Machine-learning estimates, not calculations

Crystal; Method; Remark; Work of separation [J/m²]
cubic C(111)/MgAl2Se4(0001) stack; ML-predicted r²SCAN+rVV10; -; 2.16
Fm-3m HfC(100) on Pm-3m LaSn3(110); ML-predicted r²SCAN+rVV10; -; 1.57
Cmce Ga(111) on R-3m Sr2NBr(10-14); ML-predicted r²SCAN+rVV10; this method failed a lab check: work of separation; 1.32
Y2BiO2(001)/ZrGeTe4(010) stack; ML-predicted r²SCAN+rVV10; this method failed a lab check: work of separation; 1.94
P6/mmm ThNi2(0001) on Pm-3n Mo3Ga(100); ML-predicted r²SCAN+rVV10; -; 5.07
Ti3Se4(10-10)/NbFeSb(110) stack; ML-predicted r²SCAN+rVV10; this method failed a lab check: work of separation; 1.55
MgGeAs2(110)/Ge(100) stack; ML-predicted r²SCAN+rVV10; -; 1.08
ZrIr3(100)/La2O2S(01-11) stack; ML-predicted r²SCAN+rVV10; this method failed a lab check: work of separation; 1.77
Fm-3m Ir(100) on Pm-3m LaMg(110); ML-predicted r²SCAN+rVV10; -; 4.62
Be(0001) on LiF(110) (rock salt structure); ML-predicted r²SCAN+rVV10; this method failed a lab check: a work of adhesion's change between two substrates; 0.55
P-6m2 MoP(0001) on Pm-3n W(110); ML-predicted r²SCAN+rVV10; -; 5.3
monoclinic MoO2(010)/GaAs(110) stack; ML-predicted r²SCAN+rVV10; this method failed a lab check: work of separation; 0.69